Learned estimates of DFT results for known or invented materials (not calculations).

ML-r2SCAN+rVV10 predicts that Re(0001) (P6₃/mmc) grown on C(110) (Fd3̄m), coincidence cell 3 has a shortest nearest-neighbour distance across the interface of 2.07 Å.

ML-r2SCAN+rVV10 predicts that NdHg(110) (Pm3̄m) grown on TaB₂(101̄1) (P6/mmm) has a shortest nearest-neighbour distance across the interface of 2.48 Å.

ML-r2SCAN+rVV10 gives Zr₃AlN(001) (Cmcm) grown on MgF₂(110) (P4₂/mnm) a shortest nearest-neighbour distance across the interface of 2.19 Å.

ML-r2SCAN+rVV10 gives Pnma YCuS2(100) on F-43m BeSe(110) a shortest nearest-neighbour distance across the interface of 2.08 Å.

ML-r2SCAN+rVV10 gives BaTiO₃(100) (P4mm) grown on SrMg₂N₂(0001) (P3̄m1) a shortest nearest-neighbour distance across the interface of 1.91 Å.

ML-r2SCAN+rVV10 gives Fm-3m Rh2P(110) on P-3m1 Rb2PtC2(11-20) a shortest nearest-neighbour distance across the interface of 2.41 Å.

ML-r2SCAN+rVV10 gives MoSi₂(110) (I4/mmm) grown on CoAs₂(010) (Pnnm) a shortest nearest-neighbour distance across the interface of 2.39 Å.

ML-r2SCAN+rVV10 predicts that TiTc(110) (Pm3̄m) grown on MgO(100) (Fm3̄m), coincidence cell 2 has a shortest nearest-neighbour distance across the interface of 2.23 Å.

ML-r2SCAN+rVV10 predicts that Mo₅Si₃(100) (I4/mcm) grown on PtGe₂(010) (Pnnm) has a shortest nearest-neighbour distance across the interface of 2.43 Å.

ML-r2SCAN+rVV10 predicts that Ti(0001) (P6₃/mmc) grown on TmNiSb(110) (F4̄3m) has a shortest nearest-neighbour distance across the interface of 2.46 Å.

ML-r2SCAN+rVV10 predicts that TiSi₂(021) (Cmcm) grown on Ag₂F(011̄1) (P3̄m1) has a shortest nearest-neighbour distance across the interface of 1.71 Å.

ML-r2SCAN+rVV10 gives Fm-3m MgO(100) on Pnma Ca3AsN(001), fit 2 a shortest nearest-neighbour distance across the interface of 2.43 Å.

ML-r2SCAN+rVV10 gives Ti₉Se₂(010) (Pbam) grown on Bi₄Ge₃O₁₂(100) (I4̄3d) a shortest nearest-neighbour distance across the interface of 1.85 Å.

ML-r2SCAN+rVV10 predicts that TiO₂(100) (P4₂/mnm) grown on Co₂MnGa(110) (Fm3̄m) has a shortest nearest-neighbour distance across the interface of 1.88 Å.

ML-r2SCAN+rVV10 predicts that Al(111) (Fm3̄m) grown on Sb₂AsS₂(201̄) (C2/m) has a shortest nearest-neighbour distance across the interface of 2.59 Å.

ML-r2SCAN+rVV10 gives CoSi(100) (P2₁3) grown on CuInSe₂(103) (I4̄2d) a shortest nearest-neighbour distance across the interface of 2.26 Å.

ML-r2SCAN+rVV10 predicts that Nb₂O₅(100) (C2/c) grown on MgAu(110) (Pm3̄m) has a shortest nearest-neighbour distance across the interface of 2.01 Å.

ML-r2SCAN+rVV10 gives Pt₂Ge(101̄0) (P6̄2m) grown on Pd₃B(001) (Pnma) a shortest nearest-neighbour distance across the interface of 2.18 Å.

ML-r2SCAN+rVV10 gives I-4 Ni3P(110) on P4/nmm LaOCl(001) a shortest nearest-neighbour distance across the interface of 2.39 Å.

ML-r2SCAN+rVV10 gives In₂Se₃(101̄0) (P6₁) grown on CaSe(100) (Fm3̄m) a shortest nearest-neighbour distance across the interface of 2.63 Å.

ML-r2SCAN+rVV10 predicts that CuAl(112̄) (C2/m) grown on RbTmO₂(101̄4) (R3̄m) has a shortest nearest-neighbour distance across the interface of 1.82 Å.

ML-r2SCAN+rVV10 gives TiSb₂(101) (I4/mcm) grown on InP(110) (F4̄3m) a shortest nearest-neighbour distance across the interface of 2.45 Å.

ML-r2SCAN+rVV10 predicts that I4/mmm TiGa3(001) on Pca21 HfO2(100) has a shortest nearest-neighbour distance across the interface of 1.97 Å.

ML-r2SCAN+rVV10 gives Mg₂GeO₄(111) (Fd3̄m) grown on Ba₄Ta₂O₉(0001) (P6₃/m) a shortest nearest-neighbour distance across the interface of 1.94 Å.